Predictions of a model fitted to DFT for materials that may not exist (not first-principles results)

We ran ML-r2SCAN with hybrid band edges on Ge$_{0.8}$Si$_{0.2}$O$_{1.22}$N$_{0.52}$ on gallium nitride (remark: a learned potential made the glass; this method failed a lab check) and found that its ΔE$_c$ (insulator relative to the semiconductor) is 1.07 eV.
We ran ML-r2SCAN with hybrid band edges on Eu$_{0.6}$Hf$_{0.4}$O$_{1.7}$ on gallium nitride (remark: a learned potential made the glass; this method failed a lab check) and found that its ΔE$_c$ (insulator relative to the semiconductor) is 1.68 eV.
We ran ML-r2SCAN with hybrid band edges on Ti$_2$In$_2$O$_7$ on indium antimonide (remark: a learned potential made the glass; this method failed a lab check) and found that its ΔE$_c$ (insulator relative to the semiconductor) is 1.72 eV.
We ran ML-r2SCAN with hybrid band edges on amorphous Er0.7Al0.3O0.91N0.39 on monolayer WS2 (remark: a learned potential made the glass; this method failed a lab check; 4f levels left out) and found that its ΔE$_c$ (insulator relative to the semiconductor) is 2.46 eV.